These calculated values have been blurred a little, so none is exact.

Method: approximate HSE06; property: association energy (Ti(Al)^+1 + H(i)^-1 → (Ti(Al)-H(i))^0, positive means attraction); structure: a H–Ti defect pair (H(i)–Ti(Al)) in wurtzite AlN; value: about 1.13 eV.
What does approximate r²SCAN give for the association energy (Al(In)^0 + Zn(In)^-1 → (Al(In)-Zn(In))^-1, positive means attraction) of a Zn–Al defect pair (ZnIn–AlIn) in bixbyite In2O3? -0.55 eV.
For Hf on Ga's site next to Hf on Ga's site in β-Ga2O3 (C2/m), approximate PBE0 gives the association energy (Hf(Ga)^+1 + Hf(Ga)^+1 → (Hf(Ga)-Hf(Ga))^+2, positive means attraction) as about -0.30 eV.
Next is a Cu–Ga defect pair (Cu(i)–Ga(Si)) in low quartz (SiO2), where approximate r²SCAN puts the association energy (Ga(Si)^-1 + Cu(i)^+1 → (Ga(Si)-Cu(i))^0, positive means attraction) at about 1.36 eV.
Property: association energy (C(Si)^0 + F(i)^-1 → (C(Si)-F(i))^-1, positive means attraction); system: C on Si's site next to interstitial F in zinc-blende SiGe (F-43m, an ordered alloy) (remark: C_Si–F_i(-1) can rearrange into a lower defect; C_Si(0) can rearrange into a lower defect; F_i can rearrange into a lower defect); approximate HSE06 value: -0.35 eV.
